# Values estimated by a neural network for materials that may not exist

ML-r2SCAN gives amorphous Si54Sc46 oxide (remark: a learned potential made the glass) an E_form of -3.24 eV/atom.

ML-r2SCAN predicts that a-Si₀.₆₄Y₀.₂₉Al₀.₀₇O₁.₅₁N₀.₂₁ (remark: a learned potential made the glass) has an E_form of -2.93 eV/atom.

ML-r2SCAN gives a-Al₂O₃–La₂O₃–SiO₂–TiO₂ (45.6 mol% Al₂O₃, 14.4 mol% La₂O₃, 27.2 mol% SiO₂, 12.8 mol% TiO₂) (remark: a learned potential made the glass) an E_form of -3.23 eV/atom.

ML-r2SCAN predicts that amorphous Si82Sr11Ta7 oxynitride with 36% N (remark: a learned potential made the glass) has an E_form of -2.20 eV/atom.

ML-r2SCAN predicts that amorphous Al52Mg31Si17 oxide (remark: a learned potential made the glass) has an E_form of -3.02 eV/atom.

ML-r2SCAN predicts that amorphous Se95Sc5 oxide (remark: a learned potential made the glass) has an E_form of -1.51 eV/atom.

ML-r2SCAN predicts that amorphous Sr59Si37Ti4 oxynitride with 27% N (remark: a learned potential made the glass) has an E_form of -2.62 eV/atom.

ML-r2SCAN+D3 gives a-Ge₄₈Te₂₁Se₃₁ (at.%) (remark: a learned potential made the glass) an E_form of -0.05 eV/atom.